Rough figures, taken from calculations and perturbed at random

Calculations on the V_B-H_i complex in c-BAs with approximate HSE06 yield an energy gain upon v_B(-1) + H_i(0) → v_B–H_i(-1) of 2.56 eV.
With approximate HSE06, we obtain for an O atom occupying a N site in cubic BN a transition level above valence band (+1/-1) of 5.33 eV.
Calculations on the Zn_Al-Zr_Al pair in wurtzite AlN in P63mc with approximate HSE06 yield a thermodynamic charge transition level (+1/0) from the valence band of 0.22 eV.
Calculations on tungsten substituting for hafnium paired with a V_Hf vacancy in Hf0.5Zr0.5O2 in hafnia's polar orthorhombic form, with Hf and Zr in alternate (001) planes with approximate HSE06 (remark: W_Hf–v_Hf can rearrange into a lower defect; v_Hf(0) can rearrange into a lower defect; the host may rearrange around v_Hf(0); v_Hf can rearrange into a lower defect; a level of W_Hf–v_Hf may be missing) yield a binding energy of the neutral pair of 4.12 eV.
With approximate HSE06, we obtain for Be on In's site next to a vacancy of In in zinc-blende InP (remark: Be_In–v_In(0) can rearrange into a lower defect; the host may rearrange around Be_In–v_In(0); Be_In–v_In can rearrange into a lower defect; v_In can rearrange into a lower defect) a pair binding energy for a Fermi level at mid-gap of 1.01 eV.
With approximate HSE06, we obtain for C on the N sublattice adjacent to Ge substituting for Ga in wurtzite GaN in P63mc a +1/0 thermodynamic level (from VBM) of -0.01 eV.
With approximate HSE06, we obtain for Ti on Mg's site next to a vacancy of O in rock-salt MgO a pair binding energy (Ti_Mg(+2) + v_O(+1) → Ti_Mg–v_O(+3)) of -1.13 eV.
Calculations on the As_Si-N_O complex in quartz (SiO2) in P3221 with approximate HSE06 (remark: the host may rearrange around As_Si–N_O(-2)) yield an energy of the 0/-2 transition above the valence band top of 6.01 eV.
Calculations on a nearest-neighbor pair of Ti on the Si site and C substituting for Si in β-Si3N4 with approximate HSE06 (remark: some electrons of C_Si–Ti_Si(-4) may be the host's own; C_Si–Ti_Si(-4) may not be converged) yield a transition level above valence band (-3/-4) of 5.86 eV.
With approximate HSE06, we obtain for Al on Si's site next to O on C's site in 4H-SiC a binding energy of the neutral pair of 3.64 eV.
Calculations on the nearest-neighbour pair of Si at a site normally held by Zr and substitutional Mg on the Zr site in m-ZrO2 with approximate HSE06 (remark: the host may rearrange around Mg_Zr–Si_Zr(0)) yield a thermodynamic 0/-2 level above the valence band of 1.21 eV.
Calculations on aluminum in place of one titanium atom paired with a hydrogen atom at an interstitial site in anatase TiO2 with approximate HSE06 yield a binding energy (attraction positive) for Al_Ti(-1) + H_i(+1) → Al_Ti–H_i(0) of 0.28 eV.
With approximate HSE06, we obtain for the 1NN complex of substitutional Sc on the Hf site with Ca occupying one Hf site in m-HfO2 (remark: the host may rearrange around Ca_Hf–Sc_Hf(0); the host may rearrange around Ca_Hf(0)) a charge-neutral pair binding energy of 0.6 eV.
Calculations on F on O's site next to a vacancy of O in alpha-quartz GeO2 with approximate HSE06 yield an energy gain upon F_O(-1) + v_O(0) → F_O–v_O(-1) of 0.54 eV.
With approximate HSE06, we obtain for Ga substituting for Ge next to Ga at a Ge site in germanium (remark: Ga_Ge–Ga_Ge(0) may not be converged) a binding energy (positive if they attract) (Ga_Ge(-1) + Ga_Ge(-1) + 2 h⁺ → Ga_Ge–Ga_Ge(0)) of -0.14 eV.
Calculations on the nearest-neighbour pair of As substituting for Ga and the V_Ga defect in zinc-blende GaAs with approximate HSE06 (remark: As_Ga–v_Ga can rearrange into a lower defect) yield a ε(0/-1) referenced to the valence band edge of 0.65 eV.
Calculations on a nearest-neighbor pair of a H_i interstitial and an Y atom occupying an Al site in sapphire (Al2O3) with approximate HSE06 yield a transition level above valence band (+1/-1) of 5.64 eV.
Calculations on a nearest-neighbor pair of S on the O site and a F atom occupying an O site in monoclinic Ga2O3 with approximate HSE06 yield a binding energy, neutral complex from neutral partners of 0.29 eV.
Calculations on migration of interstitial Ge in WS2 in P63/mmc (bulk 2H, charge +2) with approximate r2SCAN (remark: r2SCAN's barrier changed by -0.18 eV from the smaller supercell to the larger, so it may not be converged in the cell's size) yield a migration barrier (within the (0 0 1) plane) of 1.45 eV.
Calculations on Mg at a site normally held by Al in the first coordination shell of Mg occupying one Al site in rhombohedral perovskite LaAlO3 with approximate HSE06 (remark: the host may rearrange around Mg_Al–Mg_Al(+2); the host may rearrange around Mg_Al–Mg_Al(+1)) yield a (+2/+1) level measured from the valence band maximum of 0.42 eV.
With approximate r2SCAN, we obtain for Ni atom at an interstitial site, q = +2 in bixbyite Y2O3 (unpaired electrons: 2) a hopping barrier for long-range diffusion (in all three dimensions) of 0.98 eV.
With approximate HSE06, we obtain for the Al_C-As_C pair in diamond a ε(+1/0) above the valence band maximum of 0.94 eV.
Calculations on the nearest-neighbour pair of one B atom in place of a host Si atom and a single Al atom replacing Si in Si2N2O in Cmc21 with approximate HSE06 yield a 0/-1 transition level relative to the CBM (downward) of 5.24 eV.
With approximate r2SCAN, we obtain for F(O) diffusing via V(O) in the +1 charge state in BeO in P63mc (wurtzite) (remark: At the highest saddle the closed shell isn't the lowest electronic state) a migration barrier (within the (0 0 1) plane) of 5.64 eV.
Calculations on a complex of B replacing a Si atom and a vacant Ge site in zinc-blende SiGe (an ordered alloy) with approximate HSE06 (remark: B_Si–v_Ge(-1) can rearrange into a lower defect; B_Si–v_Ge(-2) can rearrange into a lower defect) yield a -1/-2 charge-state transition energy above the VBM of 0.62 eV.
With approximate r2SCAN, we obtain for the S_Si-V_Si pair, q = +1 in Si (diamond-cubic, unpaired electrons: 1) (remark: The lowest form's or the saddle's largest moves, in the smaller cell and then in HSE06, add up to over 0.8 Å, so HSE06's value is less sure) a migration energy (in all three dimensions) of 2.07 eV.
With approximate HSE06, we obtain for a complex of the La-on-Ca substitution and a vacancy on the Ca sublattice at nearest-neighbour separation in fluorite CaF2 (remark: the host may rearrange around La_Ca–v_Ca(+1); the host may rearrange around v_Ca(0)) an energy lowering upon pairing, La_Ca(+1) + v_Ca(0) → La_Ca–v_Ca(+1) of 0.68 eV.
With approximate r2SCAN, we obtain for mobile interstitial Si in charge state +2 in Y3Al5O12 in Ia-3d (garnet) (remark: 1 of the search's elastic bands or relaxations gave no result, which could hide a lower path; In r2SCAN a form with the displaced host atom further from the guest, or the host further rearranged, lies up to 0.4 eV below the lowest compact form) a kinetic barrier to long-range diffusion (in all three dimensions) of 1.22 eV.
Calculations on mobile interstitial Mo, q = +6 in SrTiO3 in I4/mcm (tetragonal) with approximate r2SCAN (remark: In r2SCAN a form with the displaced host atom further from the guest, or the host further rearranged, lies up to 0.1 eV below the lowest compact form) yield an activation energy for migration (in all three dimensions) of 2.96 eV.
With approximate HSE06, we obtain for Sn on In's site next to a vacancy of Ga in InGaZnO4 in P2/m (an ordered alloy) a position of the -1/-2 level above the VBM of 2.24 eV.
With approximate HSE06, we obtain for a complex of an Al_Zn substitution and a vacant Se site in cubic ZnSe (remark: the host may rearrange around Al_Zn–v_Se(0)) a binding energy in the neutral charge state of -0.15 eV.
Calculations on the Zn_Cu-Zn_Cu complex in cuprite Cu2O with approximate HSE06 (remark: the host may rearrange around Zn_Cu–Zn_Cu(-1)) yield a binding energy with the Fermi level at the conduction band's bottom of 1.05 eV.